Surrogate-model predictions for possibly hypothetical materials (not first-principles results)

Calculations on Hf2Pd on c-BN(001) with ML-r2SCAN with HSE06 band edges (remark: this method failed a lab check) yield an n-type Schottky barrier height of 3.00 eV. Calculations on Mo2B deposited on AlSb(001) with ML-r2SCAN with HSE06 band edges (remark: this method failed a lab check) yield an n-type Schottky barrier height of 0.98 eV. With ML-r2SCAN with HSE06 band edges, we obtain for HfZn2 deposited on 4H-SiC(0001) (remark: this method failed a lab check) an n-type Schottky barrier height of 0.99 eV. With ML-r2SCAN with HSE06 band edges, we obtain for Ag3In on diamond(111) (remark: this method failed a lab check) an n-type Schottky barrier height of 4.06 eV.